Within ML-r2SCAN+U shifted to the HSE06 gap, chromium tantalate [Cmmm, no. 65] is found to have a real part of the refractive index for E ∥ c at 589 nm of 2.38.
Within ML-r2SCAN shifted to the HSE06 gap, YbScS3 [P21/m, no. 11] is found to have a real part of the refractive index for E ∥ c at 589 nm of 2.90.
Within ML-r2SCAN shifted to the HSE06 gap, Ac4O4Te3 [Amm2] is found to have a real part of the refractive index for E ∥ c at 589 nm of 2.54.
Within ML-r2SCAN shifted to the HSE06 gap, CsTa5Si3Ag2O20 [P-6c2] is found to have a real part of the refractive index for E ∥ c at 589 nm of 2.04.
Within ML-r2SCAN+rVV10 shifted to the HSE06 gap, LiZnCl3 [Cmc21, no. 36] is found to have a real part of the refractive index for E ∥ c at 589 nm of 1.76.
Within ML-r2SCAN shifted to the HSE06 gap, Ge2SiO6 [Ibam, no. 72] is found to have a real part of the refractive index for E ∥ c at 589 nm of 1.60.
Within ML-r2SCAN+U shifted to the HSE06 gap, CuFeWO6 [P42nm] is found to have a real part of the refractive index for E ∥ c at 589 nm of 3.83.
Within ML-r2SCAN+rVV10 shifted to the HSE06 gap, K2LaYTe4 [P21, no. 4] is found to have a real part of the refractive index for E ∥ c at 589 nm of 2.64.
CsSb4O6I [P6/mmm, no. 191] was studied in ML-r2SCAN+rVV10 shifted to the HSE06 gap, where its real part of the refractive index for E ∥ c at 589 nm equals 2.08.
Within ML-r2SCAN shifted to the HSE06 gap, TcAlSi [P4/nmm, no. 129] is found to have a real part of the refractive index for E ∥ c at 589 nm of 4.72.
Within ML-r2SCAN shifted to the HSE06 gap, PbB5O7F3 [Cmc21, no. 36] is found to have a real part of the refractive index for E ∥ c at 589 nm of 1.63.
Within ML-r2SCAN+rVV10 shifted to the HSE06 gap, GdTbH2Br4 [P-6m2, no. 187] is found to have a real part of the refractive index for E ∥ c at 589 nm of 2.03.
Within ML-r2SCAN+U shifted to the HSE06 gap, CaHg4O5 [Immm] is found to have a real part of the refractive index for E ∥ c at 589 nm of 2.74.
Bi2GeS4 [Pnma, no. 62] was studied in ML-r2SCAN+rVV10 shifted to the HSE06 gap, where its real part of the refractive index for E ∥ c at 589 nm equals 4.35.
Mg3GeSb3Te3Se3 [P212121, no. 19] was studied in ML-r2SCAN+rVV10 shifted to the HSE06 gap, where its real part of the refractive index for E ∥ c at 589 nm equals 3.69.
Within ML-r2SCAN shifted to the HSE06 gap, CsRb2Mg3H9 [R-3m, no. 166] is found to have a real part of the refractive index for E ∥ c at 589 nm of 1.83.
Sr2PuTi3Be3ZnO15 [Pmm2, no. 25] was studied in ML-r2SCAN shifted to the HSE06 gap, where its real part of the refractive index for E ∥ c at 589 nm equals 2.18.
TlH2SCl [Pmma, no. 51] was studied in ML-r2SCAN+rVV10 shifted to the HSE06 gap, where its real part of the refractive index for E ∥ c at 589 nm equals 2.04.
ordered Mg0.5Cd0.5O [R3m, no. 160] was studied in ML-r2SCAN+rVV10 shifted to the HSE06 gap, where its real part of the refractive index for E ∥ c at 589 nm equals 2.05.
Within ML-r2SCAN shifted to the HSE06 gap, Cs2Hf7O15 [C2/m, no. 12] is found to have a real part of the refractive index for E ∥ c at 589 nm of 1.91.
YInSeS [P-6m2, no. 187] was studied in ML-r2SCAN+rVV10 shifted to the HSE06 gap, where its real part of the refractive index for E ∥ c at 589 nm equals 3.25.
Te2GeO6 [Pnnm, no. 58] was studied in ML-r2SCAN shifted to the HSE06 gap, where its real part of the refractive index for E ∥ c at 589 nm equals 2.01.
K2VO3F [I4mm, no. 107] was studied in ML-r2SCAN shifted to the HSE06 gap, where its real part of the refractive index for E ∥ c at 589 nm equals 1.80.
Within ML-r2SCAN shifted to the HSE06 gap, BaMg(MoO4)2 [R-3, no. 148] is found to have a real part of the refractive index for E ∥ c at 589 nm of 1.98.
Within ML-r2SCAN+rVV10 shifted to the HSE06 gap, Tl2InTaSe4 [I-42m, no. 121] is found to have a real part of the refractive index for E ∥ c at 589 nm of 3.43.
Within ML-r2SCAN shifted to the HSE06 gap, Cs2KRuOF5 [I4mm, no. 107] is found to have a real part of the refractive index for E ∥ c at 589 nm of 1.75.
Within ML-r2SCAN shifted to the HSE06 gap, CaBi2O4 [C2/m, no. 12] is found to have a real part of the refractive index for E ∥ c at 589 nm of 2.29.
Within ML-r2SCAN shifted to the HSE06 gap, Ra2HgCl6 [Immm] is found to have a real part of the refractive index for E ∥ c at 589 nm of 1.86.
Within ML-r2SCAN shifted to the HSE06 gap, Na2CaS2 [Cmc21] is found to have a real part of the refractive index for E ∥ c at 589 nm of 2.01.
Cs2In2As3 [C2/m, no. 12] was studied in ML-r2SCAN shifted to the HSE06 gap, where its real part of the refractive index for E ∥ c at 589 nm equals 3.25.
ordered Cs0.25K0.25Rb0.5Li3SiO4 [I4/m, no. 87] was studied in ML-r2SCAN shifted to the HSE06 gap, where its real part of the refractive index for E ∥ c at 589 nm equals 1.63.
Zn2Pb3O8 [P63mc, no. 186] was studied in ML-r2SCAN shifted to the HSE06 gap, where its real part of the refractive index for E ∥ c at 589 nm equals 2.29.